# Learned estimates of DFT results (not calculations)

zircon-type YVO4(110) covered by Pd(001) was studied in ML-r2SCAN+rVV10 (remark: this method failed a lab check), where its work of separation equals 0.96 J/m².
Within ML-r2SCAN+rVV10, Ta-terminated TaN(0001) (tungsten carbide type) covered by Rh(111) (remark: this method failed a lab check) is found to have a work of separation of 6.50 J/m².
Tl(0001) on LiCl(001) (rock salt structure) was studied in ML-r2SCAN+rVV10 (remark: this method failed a lab check), where its work of separation equals 0.25 J/m².
Within ML-r2SCAN+rVV10, calcite-type MgCO3(10−14) covered by Re(0001) (remark: this method failed a lab check) is found to have a work of separation of 0.65 J/m².
Within ML-r2SCAN+rVV10, TiAl(101) on SrO-ended SrTiO3(001) (cubic perovskite structure) (remark: this method failed a lab check) is found to have a work of separation of 1.17 J/m².
SiC(11−20) (4H type) covered by Cr(110) was studied in ML-r2SCAN+rVV10 (remark: this method failed a lab check), where its work of separation equals 3.66 J/m².
Within ML-r2SCAN+rVV10, orthorhombic perovskite-type LaScO3(100) covered by CuAu(101) (remark: this method failed a lab check) is found to have a work of separation of 1.10 J/m².
Hf-terminated orthorhombic perovskite-type SrHfO3(010) covered by Cu3Au(111) was studied in ML-r2SCAN+rVV10 (remark: this method failed a lab check), where its work of separation equals 1.14 J/m².